Surrogate-model predictions for materials that may not exist (not first-principles results):

ML-DFT-HSE06 predicts that GdOsB₄ (gadolinium osmium boride) (Pbam, orthorhombic) has an estimated band gap of 0.0 eV.
ML-r2SCAN+rVV10 predicts that Mg₂GeS₄ (P-43n, cubic) has a m_e* of 0.8 mₑ.
ML-DFT-HSE06 gives non-crystalline Se₀.₅₃Te₀.₃₄Si₀.₁₃ (remark: a learned potential made the glass) an estimated bandgap energy with band tails omitted of 1.8 eV.
ML-DFT-HSE06 predicts that Eu on La's site in LaMg2NbN4 (Pmn21) (remark: further charges may be stable) has an E(0/−1) - E_VBM of 2.2 eV.
ML-DFT-r2SCAN predicts that non-crystalline Fe₀.₃₈Te₀.₃₂As₀.₃ (remark: a learned potential made the glass) has an ε_s of 21.
ML-r2SCAN with hybrid band edges predicts that a film of Si₀.₈Al₀.₂N₁.₂₇ on InGaAs₂ (remark: a learned potential made the glass; this method failed a lab check) has a conduction band offset (barrier for electrons) of 2.7 eV.
ML-DFT-r2SCAN gives the ZrMg–ZrO₂ interface (remark: a learned potential made the glass; this method failed a lab check) an effective workfunction Φ_eff of 3.6 eV.
ML-DFT-r2SCAN predicts that MgZnCr2O8 (R3) has a K_0 of 57 GPa.
ML-DFT-HSE06 gives SbAsO₃ (R-3, rhombohedral) an estimated band gap of 4.2 eV.
ML-DFT-r2SCAN gives the α-FeSi₂–BeTe (001) interface an interfacial energy of 1.8 J m-2.
ML-DFT-HSE06 predicts that non-crystalline silicon aluminum yttrium oxynitride (Si₀.₆₂Al₀.₂₉Y₀.₀₉O₁.₆₇₈N₀.₀₈₈) (remark: a learned potential made the glass) has an estimated band gap E_g including band-tail states of 5.2 eV.
ML-DFT-r2SCAN predicts that non-crystalline Si₀.₄₅Y₀.₃₇B₀.₁₈O₁.₇₂ (remark: a learned potential made the glass) has an ε_s of 9.